Machine-learning estimates, not calculations

With ML-estimated HSE06, we obtain for a Na–Cu defect pair (Na_i–Cu_W) in 2H-WSe2 a complex binding energy (Cu_W[−1] + Na_i[+1] → (Cu_W–Na_i)[0], energy released on pairing) of 0.6 eV.
Calculations on a Be–Nb defect pair (Be_i–Nb_Ga) in zincblende GaAs with ML-estimated HSE06 yield a complex binding energy (EF = Ev + Eg/2, energy released on pairing) of 0.45 eV.
With ML-HSE06, we obtain for a Ti–S defect pair (Ti_In–S_As) in CuAu-I ordered GaInAs2 (P-4m2) (modeled as an ordered alloy) a complex binding energy (p-type limit, EF = Ev, energy released on pairing) of -0.48 eV.
With estimated HSE06, we obtain for a complex of vanadium in an interstitial position and N replacing O in alpha-Al2O3 (R-3c) (remark: shallow levels aren't counted) a double donor level (+1/+2) above Ev of 3.12 eV.
With ML-estimated HSE06, we obtain for a Be–Se defect pair (Be_i–Se_N) in wurtzite GaN (P6_3mc) (remark: shallow levels aren't counted) a transition level (+1/+3) above Ev of 2.83 eV.
Calculations on interstitial Be next to interstitial K in bixbyite In2O3 (Ia-3) with ML-HSE06 yield a complex binding energy (Be_i[+2] + K_i[+1] → (Be_i–K_i)[+3], energy released on pairing) of -0.53 eV.
Calculations on Cd migration by the vacancy mechanism in Si (Fd-3m) (diamond-cubic, on Si's site, paired with a vacancy of Si, charge +2) with surrogate HSE06 yield a migration barrier of 1.42 eV.
Calculations on Va_O-mediated Te_O diffusion in bixbyite Sc2O3 (q=+2) with surrogate r2SCAN yield a migration barrier of 2.5 eV.
Calculations on a P–Al defect pair (P_N–Al_B) in hexagonal BN with estimated HSE06 yield a complex binding energy (Al_B[0] + P_N[0] → (Al_B–P_N)[0], energy released on pairing) of 0.02 eV.
Calculations on Se on O's site next to Sn on Ga's site in beta-Ga2O3 (C2/m) with ML-HSE06 yield a complex binding energy (n-type limit, EF = Ec, energy released on pairing) of -0.17 eV.
Calculations on In on Sn's site next to interstitial Co in α-SnO (P4/nmm) with surrogate HSE06 yield a complex binding energy (In_Sn[−1] + Co_i[+2] → (In_Sn–Co_i)[+1], energy released on pairing) of 0.66 eV.
With estimated HSE06, we obtain for a N–Ag defect pair (N_O–Ag_Si) in quartz (SiO2) (P3_221) a complex binding energy (Ag_Si[0] + N_O[0] → (Ag_Si–N_O)[0], energy released on pairing) of 3.29 eV.